Machine-learning estimates for known or invented materials (not first-principles results):

Q: What does ML-r²SCAN+rVV10 with HSE06 band edges give for rhombohedral MgTiO3(01-12) covered by monoclinic Zn2V2O7(021), fit 2?
A: The E_v(Zn2V2O7) - E_v(MgTiO3) is 0.17 eV.